ML-r2SCAN+rVV10 gives AlBrTe (P21/c, #14) an elastic stiffness constant C11 of 22 GPa. ML-r²SCAN gives Mg3Pt2V2 (R3m, #160) an average elastic wave velocity vm of 2.81 km s⁻¹. ML-r2SCAN+rVV10 gives a P-4m2 AlInP2(100) [zincblende (110)]/P63/m Ca5P3O12F(0001) junction an interface dipole of 1.67 eV. ML-r2SCAN+rVV10 predicts that O2Rb6Te (P31m, #157) has a valence-band hole effective mass within the ab plane of 9.2 m₀.